Compound & Symmetry & System & Theory & Remark & Result \\
\hline
R-3 YI3(0001) on Cmce BaB2Se6(001) & - & - & ML-r²SCAN+rVV10 with HSE06 band edges & - & VBO (YI3 − BaB2Se6) -0.8 eV \\
Sc5CdS6 & C2/m & - & ML-r²SCAN & - & unscreened plasma frequency 3.4 eV \\
a-ZrO2 with a Mo3Nb metal gate & - & - & ML-r²SCAN & a learned potential made the glass; this method failed a lab check & Φm,eff 4.0 eV \\
Cr2O3(01-12) [R-3c] grown on PdS2(001) [Pbca] & - & - & ML-r²SCAN+rVV10 & this method failed a lab check & work of interfacial separation 0.7 J/m² \\
YAlTeSe & P2/c & (010) surface & ML-r²SCAN & - & VBM depth below vacuum 4.4 eV \\
TiV3Cr2Pb3C3 & P-3m1 & - & ML-HSE06 & - & predicted bandgap energy 0.0 eV \\
TiOs on Ge(111) & - & - & ML-r²SCAN with HSE06 band edges & this method failed a lab check & n-type Schottky barrier height 0.5 eV \\
amorphous germanium-antimony-selenium-sulfur (11 at.% Ge, 40 at.% Sb, 8 at.% Se and 41 at.% S) & - & - & ML-r²SCAN & a learned potential made the glass & DC dielectric constant 20 \\
In0.3125Ga0.6875As0.9375Sb0.0625/In0.9375Ga0.0625As0.5625P0.4375 heterostructure (substrate: InAs(001)) & - & - & ML-HSE06 + SOC & this method failed a lab check & CBO (In0.9375Ga0.0625As0.5625P0.4375 − In0.3125Ga0.6875As0.9375Sb0.0625) 0.1 eV \\
CdNiSnO4 & Imma & - & ML-HSE06 & - & predicted bandgap energy 2.1 eV \\
BaNiIr2 & R3m & (10-17) surface & ML-r²SCAN & - & surface energy 1.2 J/m² \\
amorphous Co79H16O5 at 2.380 g/cm³ & - & - & ML-r²SCAN & a learned potential made the glass & DC dielectric constant 14 \\
SrNi(TeN)4·5H2O & C2/m & (11-2) surface, from the bulk band edges & ML-r²SCAN+rVV10 & - & VBM depth below vacuum 4.9 eV \\
Y2Au on Si(001) & - & - & ML-r²SCAN & - & γ_int -0.3 J/m² \\
Cs2Ti2S9 & R3 & (10-11) surface, from the bulk band edges & ML-HSE06 & - & VBM depth below vacuum 4.8 eV \\
Zn0.1875Cd0.8125Se/Al0.625Ga0.375As0.5Sb0.5 heterostructure (substrate: InP(001)) & - & - & ML-HSE06 + SOC & this method failed a lab check & CBO (Al0.625Ga0.375As0.5Sb0.5 − Zn0.1875Cd0.8125Se) 1.1 eV \\
Pd(111) on Si-terminated W5Si3-type W5Si3(110) & - & - & ML-r²SCAN+rVV10 & this method failed a lab check & work of separation (WoS) 4.0 J/m² \\
amorphous Ta15.1Si13.4Y5O55.2N11.3 & - & - & ML-r²SCAN & a learned potential made the glass & energy of formation -2.7 eV atom⁻¹ \\
BaS9 & Cm & - & ML-r²SCAN & - & ε∞ (r2SCAN) 4.6 \\
monolayer HfSe2 on Ir(100) & - & - & ML-r²SCAN+rVV10 & - & work per unit area to rigidly separate the interface 1.5 J/m² \\
Pd2ZrGa & Fm-3m & - & ML-r²SCAN & - & shear modulus μ 19 GPa \\
Mn2Sn & I4/mmm & (102) surface & ML-r²SCAN & - & workfunction 4.2 eV \\
amorphous Al-Si-Ca-O (cation ratio Al:Si:Ca = 69:20:11) & - & - & ML-r²SCAN with HSE06's shift & a learned potential made the glass; this method failed a lab check & predicted Tauc gap energy ET 5.9 eV \\
Th3HfO8 & I-42m & Hf on Th's site & ML-r²SCAN with HSE06 band edges & further charges may be stable & (0/1−) CTL above the VBM 5.5 eV \\